Machine-learning estimates, not calculations

estimated r2SCAN+rVV10 predicts that CsCl-type YbIn(100) on orthorhombic Bi2SiO5(100) (remark: this method failed a lab check: work of separation) has an interfacial work of separation of 2.7 J m-2.
estimated r2SCAN+rVV10 gives P63/mcm Hf5Ge3(10-10) on Pm-3m PrMg(100) an interfacial work of separation of 2.48 J m-2.
estimated r2SCAN+rVV10 predicts that tetragonal MoSi2(101) on γ′-Cu3Al(001) has an interfacial work of separation of 3 J m-2.
estimated r2SCAN+rVV10 predicts that hexagonal Hf(0001) on CsCl-type TmTl(100) has an interfacial work of separation of 3 J m-2.
estimated r2SCAN+rVV10 predicts that CsCl-type ThTe(110) on orthorhombic Ir2Si(100) has an interfacial work of separation of 3.85 J m-2.
estimated r2SCAN+rVV10 predicts that L12 NbIr3(111) on trigonal La2O2Se(0001) (remark: this method failed a lab check: work of separation) has an interfacial work of separation of 1.64 J m-2.
estimated r2SCAN+rVV10 gives bcc Na(110) on cubic LaRh2(110) an interfacial work of separation of 1.24 J m-2.
estimated r2SCAN+rVV10 predicts that R-3m PtTe(0001) on P-3m1 Mg3Sb2(0001) (remark: this method failed a lab check: work of separation) has an interfacial work of separation of 0.69 J m-2.
estimated r2SCAN+rVV10 gives hexagonal AuSn(10-11) on fcc Al(110) an interfacial work of separation of 2.02 J m-2.
estimated r2SCAN+rVV10 gives tetragonal MnGa(001) on CsCl-type TmTl(100) an interfacial work of separation of 2.79 J m-2.
estimated r2SCAN+rVV10 predicts that SiO2(100) [P41212] on monoclinic Gd3BiO3(20-1) has an interfacial work of separation of 2.5 J m-2.
estimated r2SCAN+rVV10 predicts that monoclinic Ba2Bi2O5(10-1) on rock-salt LiI(111) has an interfacial work of separation of 0.78 J m-2.
estimated r2SCAN+rVV10 gives hexagonal LaZn5(11-21) on α-Pt2Si(112) an interfacial work of separation of 2.83 J m-2.
estimated r2SCAN+rVV10 predicts that P63mc ZnO(0001)A on P-3m1 SrZn2As2(0001) has an interfacial work of separation of 1.57 J m-2.
estimated r2SCAN+rVV10 predicts that tetragonal FePt(001) on monoclinic Ta6S(001) has an interfacial work of separation of 4.84 J m-2.
estimated r2SCAN+rVV10 gives rock-salt LiF(100) on monoclinic Bi2In4S9(100) an interfacial work of separation of 0.18 J m-2.
estimated r2SCAN+rVV10 gives cubic Mg2Ge(110) on monoclinic HfS3(001) an interfacial work of separation of 0.72 J m-2.
estimated r2SCAN+rVV10 predicts that tetragonal ZrH2(101) on delafossite PtCoO2(01-12) has an interfacial work of separation of 2.76 J m-2.
estimated r2SCAN+rVV10 gives cubic ScSb(100) on orthorhombic TlF(100) (remark: this method failed a lab check: work of separation) an interfacial work of separation of 0.36 J m-2.
estimated r2SCAN+rVV10 predicts that fcc Pt(100) on cubic Laves phase PrPt2(111) has an interfacial work of separation of 4.51 J m-2.
estimated r2SCAN+rVV10 predicts that cubic SrTl(110) on tetragonal CuInSe2(110) (remark: this method failed a lab check: work of separation) has an interfacial work of separation of 1.35 J m-2.
estimated r2SCAN+rVV10 predicts that monoclinic TaAs2(20-1) on body-centered tetragonal In(001) has an interfacial work of separation of 1.4 J m-2.
estimated r2SCAN+rVV10 gives bcc Na(100) on cubic TiIr3(100) an interfacial work of separation of 1.87 J m-2.
estimated r2SCAN+rVV10 predicts that a Cd(0001) coating on PbO(001) (litharge type) (remark: this method failed a lab check: a work of adhesion's change between two substrates) has an interfacial work of separation of 0.42 J m-2.